{"formula": "BaNiO₂", "sg": "Cmcm", "case": "fluorine substituting for oxygen (F_O)", "xc": "ML-r²SCAN with HSE06 band edges", "remark": "further charges may be stable", "transition level above valence band (+1/0) [eV]": 1.3}
{"formula": "TiSi2-type RuAl₂", "case": "hydrogen interstitial (Hᵢ)", "xc": "ML-HSE06", "remark": "further charges may be stable", "transition level above valence band (+1/0) [eV]": 0.5}
{"formula": "Mg₂NF", "sg": "Fd-3m", "case": "manganese substituting for magnesium (Mn_Mg)", "xc": "ML-r²SCAN with HSE06 band edges", "remark": "further charges may be stable", "transition level above valence band (+1/0) [eV]": 1.9}
{"formula": "Na₂UF₈", "sg": "I4/mmm", "case": "missing fluorine atom (v_F)", "xc": "ML-HSE06", "remark": "further charges may be stable", "transition level above valence band (+1/0) [eV]": 2.9}
{"formula": "YOF", "sg": "R-3m", "case": "Mn on Y's site", "xc": "ML-DD-RSH-CAM", "remark": "further charges may be stable", "transition level above valence band (+1/0) [eV]": 2.2}
{"formula": "CuInGeTe₄", "sg": "I-4", "case": "interstitial indium (Inᵢ)", "xc": "ML-HSE06", "remark": "further charges may be stable", "transition level above valence band (+1/0) [eV]": 1.1}
{"formula": "W₇MoSe₁₆", "sg": "P-6m2", "case": "hydrogen interstitial (Hᵢ)", "xc": "ML-HSE06", "remark": "further charges may be stable", "transition level above valence band (+1/0) [eV]": 1.2}
{"formula": "Mg₂Ga₂O₅", "sg": "P2₁/m", "case": "interstitial gallium (Gaᵢ)", "xc": "ML-HSE06", "remark": "further charges may be stable", "transition level above valence band (+1/0) [eV]": 4.5}
{"formula": "Bi2Te2S", "sg": "R-3m", "case": "N on S's site", "xc": "ML-DD-RSH-CAM", "remark": "further charges may be stable", "transition level above valence band (+1/0) [eV]": 0.0}
{"formula": "Ba₂RhTlS₅", "sg": "Cmc2₁", "case": "rhodium-on-barium antisite defect (Rh_Ba)", "xc": "ML-HSE06", "remark": "further charges may be stable", "transition level above valence band (+1/0) [eV]": 0.6}
{"formula": "KAl₈SnBi₂Sb₇", "sg": "R3m", "case": "missing antimony atom (v_Sb)", "xc": "ML-DD-RSH-CAM", "remark": "further charges may be stable", "transition level above valence band (+1/0) [eV]": 0.4}
{"formula": "BaLaTaO₅", "sg": "P-1", "case": "missing oxygen atom (v_O)", "xc": "ML-r²SCAN with HSE06 band edges", "remark": "further charges may be stable", "transition level above valence band (+1/0) [eV]": 4.3}
{"formula": "MgZnO₂", "sg": "R-3m", "case": "aluminum substituting for zinc (Al_Zn)", "xc": "ML-HSE06", "remark": "further charges may be stable", "transition level above valence band (+1/0) [eV]": 4.5}
{"formula": "Ba₂ZnN₂", "sg": "I4/mmm", "case": "praseodymium substituting for barium (Pr_Ba)", "xc": "ML-HSE06", "remark": "further charges may be stable; 4f levels left out", "transition level above valence band (+1/0) [eV]": 1.3}
{"formula": "BaMnTe₂O₇", "sg": "Ama2", "case": "missing tellurium atom (v_Te)", "xc": "ML-DD-RSH-CAM", "remark": "further charges may be stable", "transition level above valence band (+1/0) [eV]": 1.7}
{"formula": "barium pyrovanadate (Ba₂V₂O₇)", "sg": "C2/m", "case": "missing oxygen atom (Va_O)", "xc": "ML-HSE06", "remark": "further charges may be stable", "transition level above valence band (+1/0) [eV]": 4.2}